{"compound": "thallium(I) oxide (Tl2O)", "space_group": "#9", "method": "ML-r2SCAN+rVV10", "zero-point vibrational energy (ZPVE) [meV per atom]": 23.6}
{"compound": "Ru2NiTe2O10", "space_group": "#2", "method": "ML-r2SCAN+U", "zero-point vibrational energy (ZPVE) [meV per atom]": 69.7}
{"compound": "KNa7Ca4Co4F32", "space_group": "Pnma", "method": "ML-DFT-r2SCAN", "zero-point vibrational energy (ZPVE) [meV per atom]": 51.0}
{"compound": "rubidium monoxide (Rb2O)", "space_group": "#166", "method": "ML-r2SCAN+rVV10", "zero-point vibrational energy (ZPVE) [meV per atom]": 24.4}
{"compound": "antiperovskite ZnFe3N", "method": "ML-DFT-r2SCAN", "zero-point vibrational energy (ZPVE) [meV per atom]": 49.5}
{"compound": "YSc3Cr4O12", "space_group": "#155", "method": "ML-DFT-r2SCAN", "zero-point vibrational energy (ZPVE) [meV per atom]": 72.5}
{"compound": "ZrHgSe3", "space_group": "#11", "method": "ML-r2SCAN+rVV10", "zero-point vibrational energy (ZPVE) [meV per atom]": 23.5}
{"compound": "Ga7ScAg16B8S32", "space_group": "#82", "method": "ML-r2SCAN+rVV10", "zero-point vibrational energy (ZPVE) [meV per atom]": 46.7}
{"compound": "Si(SeO4)2", "space_group": "R3", "method": "ML-DFT-r2SCAN", "zero-point vibrational energy (ZPVE) [meV per atom]": 87}
{"compound": "HfZnRb2O4", "space_group": "#14", "method": "ML-DFT-r2SCAN", "zero-point vibrational energy (ZPVE) [meV per atom]": 48.6}
{"compound": "Sc4SiS4", "space_group": "#8", "method": "ML-r2SCAN+rVV10", "zero-point vibrational energy (ZPVE) [meV per atom]": 43.2}
{"compound": "CdLi2SiTeSe3", "space_group": "#33", "method": "ML-r2SCAN+rVV10", "zero-point vibrational energy (ZPVE) [meV per atom]": 36.3}